* CsCaSbBr6 (space group No. 149): ML-r²SCAN+rVV10 electron effective mass me* along the c direction 1.30 m_0
* MgPdO3 (space group No. 148): ML-r²SCAN+U electron effective mass me* along the c direction 3.2 m_0
* Bi2GeO5 (space group No. 15): ML-r2SCAN electron effective mass me* along the c direction 0.65 m_0
* Ag2TeCl6 (space group P21/c): ML-r²SCAN+rVV10 electron effective mass me* along the c direction 1.54 m_0
* lithium calcium germanate (Li2CaGeO4) (space group No. 31): ML-r2SCAN electron effective mass me* along the c direction 0.49 m_0
* RbTlPdBr4 (space group No. 157): ML-r²SCAN+rVV10 electron effective mass me* along the c direction 1.29 m_0
* BaAl2Te4 (space group No. 66): ML-r²SCAN+rVV10 electron effective mass me* along the c direction 0.41 m_0
* CsBi4F13 (space group No. 87): ML-r²SCAN+rVV10 electron effective mass me* along the c direction 2.08 m_0
* RbOsH2Cl8 (space group P-1): ML-r²SCAN+rVV10 electron effective mass me* along the c direction 10.2 m_0
* LaMoO4Br (space group No. 7): ML-r2SCAN electron effective mass me* along the c direction 1.56 m_0
* PbGdInH6 (space group P-31c): ML-r²SCAN+rVV10 electron effective mass me* along the c direction 0.50 m_0
* ZnFe2GeO6 (space group R3): ML-r²SCAN+U electron effective mass me* along the c direction 11.7 m_0
* α-cuprous aluminum tetrachloride: ML-r2SCAN electron effective mass me* along the c direction 0.45 m_0
* Hg3VO2F6 (space group C2/m): ML-r²SCAN+U electron effective mass me* along the c direction 0.63 m_0
* Ba8Fe4Cu3Ag3S17 (space group No. 2): ML-r²SCAN+rVV10 electron effective mass me* along the c direction 11.0 m_0
* La(SeO3)Cl (space group No. 62): ML-r2SCAN electron effective mass me* along the c direction 12.8 m_0
* Zn2Al2Se5 (space group No. 160): ML-r²SCAN+rVV10 electron effective mass me* along the c direction 0.199 m_0
* Sr2CdHgS4 (space group I4/m): ML-r²SCAN+rVV10 electron effective mass me* along the c direction 0.265 m_0
* K6AuH3Cl2 (space group No. 12): ML-r²SCAN+rVV10 electron effective mass me* along the c direction 1.20 m_0
* Tl6Si2O7 (space group No. 147): ML-r2SCAN electron effective mass me* along the c direction 0.59 m_0
* CdCoIO6 (space group Pc): ML-r2SCAN electron effective mass me* along the c direction 0.70 m_0
* GeHgF6 (space group No. 69): ML-r²SCAN+rVV10 electron effective mass me* along the c direction 0.53 m_0
* KBiMgF6 (space group No. 174): ML-r2SCAN electron effective mass me* along the c direction 1.17 m_0
* NaTl2InF6 (space group No. 51): ML-r²SCAN+rVV10 electron effective mass me* along the c direction 0.73 m_0